A fitted model's guesses for known or invented materials.

Ba2CoPt6Sn (Cm) by ML-r²SCAN → reflectivity at 550 nm 53.3 %
Co2Mo3Ti2 (C2/m) by ML-r²SCAN → reflectivity at 550 nm 60.3 %
In9Sn3Y4Zn4 (R-3m) by ML-r²SCAN → reflectivity at 550 nm 69.8 %
Ga3InMn2 (P-3m1) by ML-r²SCAN → reflectivity at 550 nm 58.3 %
NbMo2Al (Fm-3m) by ML-r²SCAN → reflectivity at 550 nm 53.9 %
Nb2PdSi2 (C2/m) by ML-r²SCAN → reflectivity at 550 nm 51.2 %
CaGaSr (C2/m) by ML-r²SCAN → reflectivity at 550 nm 59.7 %
Al2LiMgPd2 (Pmc21) by ML-r²SCAN → reflectivity at 550 nm 63.2 %